# Values estimated by a neural network for real and hypothetical materials

ML-r²SCAN+rVV10 gives the Y(0001)/litharge-type PbO(001) interface (remark: this method failed a lab check) a work of separation W_sep of 0.92 J/m^2. ML-r²SCAN+rVV10 with HSE06 band edges gives the rhombohedral Sb(0001)/perovskite YScO3(001) interface (remark: this method failed a lab check) an electron barrier height of 3.81 eV. ML-r²SCAN+rVV10 gives the (3 2 1) surface of CdMg2Cs5Br11 (No. 140) a surface energy γ of 0.27 J/m^2. ML-r²SCAN with HSE06 band edges predicts that the As_Ge defect in Ca3Ge4 (No. 176) (in the growth that favours it most) (remark: further charges may be stable) has a formation energy (E_F = E_g/2) of 0.52 eV. ML-HSE06 predicts that the O_i defect in yttrium phosphate (No. 141) (remark: further charges may be stable) has a trap level E_t − E_v (1+/0) of 0.97 eV. ML-r²SCAN+rVV10 gives C16H16Cl2N2O3 (No. 2) a shear modulus of elasticity of 5.5 GPa. ML-r²SCAN with hybrid band edges, after melting in r²SCAN gives the Y0.6Al0.4O1.5–InP interface (remark: this method failed a lab check) a conduction band discontinuity (barrier for electrons) of 2.64 eV. ML-HSE06 with spin–orbit coupling predicts that GaAsP (P content 50%)/GaAs, pseudomorphic on MgS0.5Se0.5(001) (remark: this method failed a lab check) has a band offset CBM(second layer) − CBM(first layer) of -0.27 eV.